Estimates, from a fitted model

# ML-estimated enthalpy of formation [eV/atom]; ML-estimated Debye temperature [K]; ML-estimated bulk modulus [GPa]; ML-estimated mean atomic volume [Å³/atom]; ML-estimated shear modulus G [GPa]
NdSbO4 is -2.66 420 145 13.5 63
SrBi is -0.95 160 32.7 38 18.1
K2OsF6 is -2.49 240 28.9 15.1 13.9
FeAg2GeTe4 is -0.11 160 41.0 29 13.9
Ca3Mo2S7 is -1.51 320 63 21 30.5
SbBr5 is -0.47 110 7.8 37 4.54
LaCdIr is -0.55 180 88 23 29.8
Ir0.8736Nd0.0364Se2 is -0.45 250 122 19.4 50.1
Nd2InAg3F12 is -2.88 270 74 14.3 23.5
VSb(SO4)2 is -1.63 330 28.9 13.4 22.3
DyVSi3 is -0.62 500 127 16.2 93
Ga0.042In0.798Te is -0.41 160 26.3 33 13.2
HfCu2 is -0.18 280 133 15.0 51
C5Ti6 is -0.96 860 230 11.1 170
TeS is 0.00 170 17.0 28 12.4
Ti2Cr is -0.02 390 133 15.3 49.9
K2FeBr4 is -1.54 160 17.0 31 8.1
Al2PdF8 is -3.19 470 47.8 11.9 42.6
TlI3 is -0.34 92 10.3 41 5.8
FePdBr5 is -0.57 140 13.9 29 7.8
Ta3CdFe2Bi3O16 is -2.13 350 122 12.8 59
RbCl2 is -1.50 140 12.2 33 4.84
Sr2LiIO6 is -2.12 410 96 12.6 49.1
Si2ZnMoO8 is -2.49 430 71 13.5 34.0